* Na2CaCdAs2 [Pmc21]: ML-r²SCAN electron density-of-states effective mass 0.101 mₑ
* LiScSe2 [R-3m]: ML-r2SCAN+rVV10 electron density-of-states effective mass 1.58 mₑ
* ZnCoIO6 [P312]: ML-r²SCAN electron density-of-states effective mass 0.54 mₑ
* Ca2NbN3 [Cmc21]: ML-r²SCAN electron density-of-states effective mass 1.89 mₑ